Surrogate-model predictions

According to estimated r2SCAN+rVV10, ZrSi₂ (010) [Cmcm]/Ni₂Ge (100) [Pnma] has a work of separation of 4.05 J/m².
According to estimated r2SCAN+rVV10, ZrPtGe (001) [Pnma]/Nb₃S₄ (11-20) [P6₃/m] has a work of separation of 1.61 J/m².